Estimated by a model fitted to DFT

We ran estimated HSE on the vacancy-Lu pair (V_{O}–Lu_{Hf}) in polar orthorhombic hafnium(IV) oxide (space group Pca2_1, no. 29) and found that its Eb (positive means attraction) for neutral defects is 3.82 eV.
We ran estimated HSE on the Ba-As pair (Ba_{Si}–As_{Si}) in alpha-quartz silicon(IV) oxide and found that its Eb (positive means attraction) for As_{Si}[+1] + Ba_{Si}[0] -> (As_{Si}–Ba_{Si})[+1] is 1.18 eV.